{"compound": "W4Mo3", "space_group": "C2/m", "method": "ML-r²SCAN", "Debye temperature [K]": 407}
{"compound": "La₂Mg₄YSi₃", "space_group": "No. 115", "method": "ML-r²SCAN", "Debye temperature [K]": 354}
{"compound": "VMnRu2", "space_group": "Fm-3m", "method": "ML-r²SCAN", "Debye temperature [K]": 476}
{"compound": "SrB₄Te₇", "space_group": "No. 31", "method": "ML-r²SCAN+rVV10", "Debye temperature [K]": 236}
{"compound": "Y₅BiTe₄", "space_group": "No. 139", "method": "ML-r²SCAN+rVV10", "Debye temperature [K]": 228}
{"compound": "YHf₂Zn₆", "space_group": "No. 191", "method": "ML-r²SCAN", "Debye temperature [K]": 354}
{"compound": "Bi₂GaSbO₇", "space_group": "No. 74", "method": "ML-r²SCAN", "Debye temperature [K]": 427}
{"compound": "Mn₂PdTe₆", "space_group": "No. 162", "method": "ML-r²SCAN+rVV10", "Debye temperature [K]": 176}
{"compound": "Pt5Si2P", "space_group": "Amm2", "method": "ML-r²SCAN", "Debye temperature [K]": 243}
{"compound": "KIr₂HgPb₅", "space_group": "No. 140", "method": "ML-r²SCAN", "Debye temperature [K]": 133}
{"compound": "TiW7Si2", "space_group": "I4/mmm", "method": "ML-r²SCAN", "Debye temperature [K]": 404}
{"compound": "BaPdAuCd₂", "space_group": "No. 129", "method": "ML-r²SCAN", "Debye temperature [K]": 139}